Task: estimate the ML-r2SCAN+rVV10 with HSE06 band edges result for rhombohedral RbLuS2(0001)/rhombohedral AgScO2(01-12).
Answer: conduction offset (film less substrate) 2.51 eV

Task: estimate the ML-r2SCAN+rVV10 with HSE06 band edges result for rhombohedral BaTiO3(11-20)/InGa3As4(010) (Cm) [wurtzite (11-20)], lattice match 2.
Answer: conduction offset (film less substrate) -0.69 eV

Task: estimate the ML-r2SCAN+rVV10 with HSE06 band edges result for cubic Ca3SnO(110)/hexagonal BN(0001).
Answer: conduction offset (film less substrate) -0.05 eV

Task: estimate the ML-r2SCAN+rVV10 with HSE06 band edges result for tetragonal CdZnTe2(100) [zincblende (110)]/tetragonal InPS4(100).
Answer: conduction offset (film less substrate) -0.31 eV

Task: estimate the ML-r2SCAN+rVV10 with HSE06 band edges result for cubic LiF(100)/orthorhombic LaOS(201).
Answer: conduction offset (film less substrate) 4.07 eV

Task: estimate the ML-r2SCAN+rVV10 with HSE06 band edges result for orthorhombic Si2N2O(010)/cubic SnTe(111).
Answer: conduction offset (film less substrate) 3.80 eV

Q: What does ML-r2SCAN+rVV10 with HSE06 band edges give for Fm-3m LiF(100) on F-43m ZnTe(110)?
A: The conduction offset (film less substrate) is 5.34 eV.

Task: estimate the ML-r2SCAN+rVV10 with HSE06 band edges result for tetragonal PdS(110)/cubic Y2O3(110).
Answer: conduction offset (film less substrate) -3.49 eV